Surrogate-model predictions

[ML-estimated HSE06] wurtzite GaN, complex of one S atom in place of a host N atom and the Ta-on-Ga substitution at nearest-neighbour separation (remark: shallow levels aren't counted): transition level above valence band (+2/+1) = 2.12 eV
[ML-HSE06] 4H-SiC, Be substituting for Si paired with Bi at a Si site: neutral complex dissociation energy = 3.05 eV
[estimated HSE06] m-ZrO2, C on O's site next to Re on Zr's site: binding energy (positive if they attract) (C_O(+3) + Re_Zr(+2) → C_O–Re_Zr(+5)) = -0.08 eV
[ML-estimated HSE06] HfO2 (Pca21), C_O-Lu_Hf pair: association energy for C_O(0) + Lu_Hf(-1) → C_O–Lu_Hf(-1) = 0.11 eV
[ML-r2SCAN] Si (Fd-3m), Zr interstitial in the +2 charge state, diamond-cubic: energy barrier for diffusion (excluding formation) = 1.86 eV
[surrogate HSE06] quartz (SiO2) (P3221), Al-on-Si substitution and the Y_Si substitutional defect on neighbouring sites (remark: shallow levels aren't counted): ε(+2/+1) above the valence band maximum = 0.21 eV
[surrogate r2SCAN] β-Ga2O3, Br in interstitial configuration in charge state +3: energy barrier for diffusion (excluding formation) = 0.73 eV
[ML-estimated HSE06] α-Al2O3, Sn_Al-Ti_Al pair: binding energy for all-neutral constituents = 0.56 eV